Estimates, from a fitted model

Columns: ML-estimated thermal conductivity [W/m·K]; ML-estimated formation enthalpy [eV atom⁻¹]; ML-estimated Young modulus [GPa]; ML-estimated volume per atom V₀ [Å³ per atom]
Cd3As1.23P0.77 = 1.6 -0.17 57 24.4
Pb2TiO4 = 1.5 -2.07 58 16.24
CaCs4ZnCl8 = 0.48 -2.29 22.8 32.9
CeOBiTe2 = 0.71 -1.56 58 27.1
Pb0.9Sn0.1S = 1.1 -0.50 70 26.0
Ag0.05Cu0.95Ir2S4 = 5.1 -0.45 111 17.06
SnCuAg2Te4 = 0.9 -0.14 37.2 29.8
Li5CsTe3 = 1.6 -1.19 33.7 27.7
Bi2MnNd6 = 1.3 -0.58 61 30.3
NaGd(WO4)2 = 2.9 -2.68 99 12.81
AgAlZr2HfSe8 = 0.72 -1.27 65 23.9
Nd2SiS5 = 1.4 -1.85 83 22.1
Al6YbSb3Te6 = 1.7 -0.63 46.7 30.0
Sn3Ag4Ga4Se13 = 0.65 -0.48 44.3 25.8
CdLiKS2 = 2.1 -1.21 50 22.9
TaMg2Ag3O6 = 2.7 -2.02 124 12.73
Al5Li3Sb6Se6Te3 = 1.5 -0.66 42.5 26.6
NiTiP (F-43m) = 7.9 -1.06 257 12.53
PtEu (Pnma) = 14 -1.01 78 24.5
AgTiF5 = 0.8 -2.84 32.0 14.19
Bi2Zn2Yb = 1.9 -0.41 49.7 27.3
Cd0.88Zn0.12Te = 2.5 -0.52 40.2 32.7
NiNa6Rb3Br11 = 0.71 -1.69 19.4 31.5
Ca0.97H4Mn0.03O6S = 1.4 -1.74 41.3 10.16
Ti2NiO5 = 3.9 -2.77 218 10.81
ZrS1.7Se0.3 = 5.1 -1.73 63 23.0
Rh2InDy = 55 -0.79 142 17.92
Mg2YbP2 = 4.1 -1.14 110 21.3
Gd2.93Pb0.07Fe5O12 = 4.2 -2.53 180 12.12
CoF (cobalt(I) fluoride) = 12 -1.59 88 11.43
CuIn2S4 = 2.0 -0.64 63 21.0
AgErO2 = 5.8 -2.52 97 15.92